Surrogate-model predictions

According to surrogate r2SCAN+rVV10, the MoP2(111)/Ta(110) interface has a work of separation of 4.46 J/m².
According to surrogate r2SCAN+rVV10, the TiC(100)/Cu2SiSe3(010) interface (remark: this method failed a lab check: work of separation) has a work of separation of 1.1 J/m².
According to surrogate r2SCAN+rVV10, the Zr2Ni(110)/SiC2N4(111) interface (remark: this method failed a lab check: work of separation) has a work of separation of 2.36 J/m².
According to surrogate r2SCAN+rVV10, the IrO2(101)/Mg2PN3(100) interface (remark: this method failed a lab check: work of separation) has a work of separation of 3.01 J/m².
According to surrogate r2SCAN+rVV10, Fd-3m LaRu2(111) on P42/mmc PtS(112) (remark: this method failed a lab check: work of separation) has a work of separation of 3 J/m².
According to surrogate r2SCAN+rVV10, the ZrTe(10-10)/IrSi(011) interface has a work of separation of 0.81 J/m².
According to surrogate r2SCAN+rVV10, the AuZn(100)/BAs(100) interface (remark: this method failed a lab check: work of separation) has a work of separation of 2.04 J/m².
At the surrogate r2SCAN+rVV10 level, a film of RuAl(110) on corundum-structured In2O3(11−20) (remark: this method failed a lab check: a work of adhesion's change between two substrates) shows a work of separation of 2.51 J/m².
According to surrogate r2SCAN+rVV10, the RuB2(110)/BaO(100) interface (remark: this method failed a lab check: work of separation) has a work of separation of 0.98 J/m².
At the surrogate r2SCAN+rVV10 level, the Ca3BiN(100)/BaZrO3(100) interface shows a work of separation of 1.87 J/m².
At the surrogate r2SCAN+rVV10 level, the BaAg5(10-10)/MgO(100) interface (remark: this method failed a lab check: work of separation) shows a work of separation of 0.62 J/m².
According to surrogate r2SCAN+rVV10, the NbAu2(10-11)/Al(110) interface has a work of separation of 2.88 J/m².
At the surrogate r2SCAN+rVV10 level, the NbIr3(100)/Nb6C5(021) interface shows a work of separation of 4.04 J/m².
According to surrogate r2SCAN+rVV10, a film of CoAl(110) on CaCO3(10−14) (remark: this method failed a lab check: a work of adhesion's change between two substrates) has a work of separation of 0.65 J/m².
At the surrogate r2SCAN+rVV10 level, the NbGe2(10-10)/TaRuSb(110) interface (remark: this method failed a lab check: work of separation) shows a work of separation of 2.69 J/m².
According to surrogate r2SCAN+rVV10, the Nb(110)/ScAs(100) interface has a work of separation of 2.92 J/m².
At the surrogate r2SCAN+rVV10 level, a film of Ru(0001) on Ta-terminated Ta2N(0001) (remark: this method has passed no lab check, and failed one on pairs that react) shows a work of separation of 6.03 J/m².
At the surrogate r2SCAN+rVV10 level, the Cs(100)/TaB(111) interface shows a work of separation of 0.98 J/m².
According to surrogate r2SCAN+rVV10, a film of Pt(001) on LaGaO3(010) (remark: this method failed a lab check: a work of adhesion's change between two substrates) has a work of separation of 2.19 J/m².
According to surrogate r2SCAN+rVV10, the Al(100)/BaMg2Bi2(0001) interface (remark: this method failed a lab check: work of separation) has a work of separation of 0.85 J/m².
According to surrogate r2SCAN+rVV10, the K2PdCl6(110)/AgInO2(01-12) interface has a work of separation of 0.45 J/m².
At the surrogate r2SCAN+rVV10 level, the LaCd(110)/MgGeP2(001) interface (remark: this method failed a lab check: work of separation) shows a work of separation of 2.1 J/m².
According to surrogate r2SCAN+rVV10, the Ru7B3(10-10)/ScTaO4(010) interface (remark: this method failed a lab check: work of separation) has a work of separation of 1.43 J/m².
At the surrogate r2SCAN+rVV10 level, the Ta(100)/monoclinic MoO2(100) interface shows a work of separation of 3.2 J/m².
At the surrogate r2SCAN+rVV10 level, the SrSn(010)/Ti8C5(0001) interface shows a work of separation of 1.72 J/m².
According to surrogate r2SCAN+rVV10, a film of La(111) on SrF2(110) (remark: this method failed a lab check: a work of adhesion's change between two substrates) has a work of separation of 0.9 J/m².
According to surrogate r2SCAN+rVV10, Pm-3m NiAl(110) on P4/mmm SrNb4O6(001) has a work of separation of 1.53 J/m².
At the surrogate r2SCAN+rVV10 level, the TbMg(100)/Ta2O5(110) interface (remark: this method failed a lab check: work of separation) shows a work of separation of 2.73 J/m².
According to surrogate r2SCAN+rVV10, Fm-3m TaC(100) on P63/mmc VP(10-10) has a work of separation of 1.24 J/m².
At the surrogate r2SCAN+rVV10 level, P-3m1 Ho2O2Se(0001) on I4/mmm BaO2(001) shows a work of separation of 0.57 J/m².
At the surrogate r2SCAN+rVV10 level, the FeSn(0001)/MgBe2N2(0001) interface (remark: this method failed a lab check: work of separation) shows a work of separation of 1.12 J/m².
At the surrogate r2SCAN+rVV10 level, P63/mmc Lu(0001) on P-31m PbSb2O6(11-20) (remark: this method failed a lab check: work of separation) shows a work of separation of 5.56 J/m².